Output of a DFT surrogate for materials that may not exist:

crystal & method & remark & E$_{form}$ [eV per atom] \\
\hline
a-B$_{41}$C$_{38}$N$_{21}$ (at.%, mass density 1.877 g cm⁻³) & ML-r²SCAN+rVV10 & a learned potential made the glass & -0.1 \\